These calculated values have been blurred a little, so none is exact.

As for an oxygen vacancy neighboring titanium replacing zirconium in monoclinic ZrO2 (#14), the transition level above valence band (0/-1) with approximate r2SCAN comes out at about 3.48 eV.
Approximate PBE0 predicts the transition level above valence band (+3/+1) for sulfur replacing oxygen neighboring beryllium replacing gallium in monoclinic Ga2O3 to be about 1.87 eV.
The value we adopt for the approximate HSE06 transition level above valence band (-2/-3) of an aluminum vacancy in theta-Al2O3 (remark: v_Al(-3) may not be converged) is about 2.10 eV.
The approximate HSE06 result for the transition level above valence band (-1/-2) of a carbon self-interstitial neighboring titanium replacing silicon in 4H-SiC is 2.29 eV.
For the transition level above valence band (-2/-3) for an oxygen vacancy neighboring indium replacing hafnium in monoclinic HfO2, the approximate HSE06 value is 6.25 eV.
At the approximate r2SCAN level, the transition level above valence band (+4/+2) for Al on Ga's site next to N on O's site in InGaZnO4 (P2/m, an ordered alloy) (remark: Al_Ga–N_O(+4) has rearranged away from the named sites; Al_Ga–N_O(+4) may not be converged) is 0.34 eV.
The approximate r2SCAN data give the transition level above valence band (+1/0) for a gallium vacancy neighboring zinc replacing gallium in GaN (remark: Zn_Ga–v_Ga(+1) can rearrange into a lower defect; the host may rearrange around Zn_Ga–v_Ga(+1); Zn_Ga–v_Ga(0) can rearrange into a lower defect; the host may rearrange around Zn_Ga–v_Ga(0); Zn_Ga–v_Ga can rearrange into a lower defect) as 0.3 eV.
For reference, the approximate r2SCAN transition level above valence band (+1/0) for a nitrogen vacancy neighboring magnesium replacing aluminum in AlN is about 0.61 eV.
In this work, the transition level above valence band (0/-1) for an oxygen vacancy neighboring nitrogen replacing oxygen in ferroelectric orthorhombic HfO2 (remark: a level of N_O–v_O may be missing) at the approximate HSE06 level is 4.13 eV.
The approximate r2SCAN result for the transition level above valence band (0/-1) of a silicon vacancy neighboring phosphorus replacing silicon in 4H-SiC (remark: P_Si–v_Si can rearrange into a lower defect) is 1.4 eV.
When N on O's site in Si2N2O (Cmc21) is treated with approximate PBE0, the transition level above valence band (0/-1) is 3.02 eV.
Using approximate HSE06, we find that the transition level above valence band (+1/0) for gallium replacing zinc neighboring silver replacing zinc in ZnO is about 0.43 eV.
For tantalum replacing hafnium neighboring carbon replacing oxygen in baddeleyite-type HfO2, approximate r2SCAN gives the transition level above valence band (+4/+3) as 1.5 eV.
The value we adopt for the approximate PBE0 transition level above valence band (0/-1) of interstitial fluorine neighboring hafnium replacing silicon in alpha-quartz SiO2 (#154) (remark: the host may rearrange around Hf_Si–F_i(0); Hf_Si–F_i can rearrange into a lower defect) is 2.45 eV.
We report the approximate r2SCAN transition level above valence band (-1/-2) for a silicon vacancy neighboring carbon replacing silicon in α-quartz SiO2 (remark: the host may rearrange around C_Si–v_Si(-1); C_Si–v_Si(-2) has rearranged away from the named sites; the host may rearrange around C_Si–v_Si(-2); C_Si–v_Si(-2) may not be converged; C_Si–v_Si can rearrange into a lower defect) as about 3.29 eV.
The short answer is that the approximate r2SCAN transition level above valence band (0/-1) for a silicon vacancy neighboring aluminum replacing silicon in beta-SiC (remark: Al_Si–v_Si(0) can rearrange into a lower defect; Al_Si–v_Si(-1) can rearrange into a lower defect; Al_Si–v_Si can rearrange into a lower defect) is about 0.90 eV.
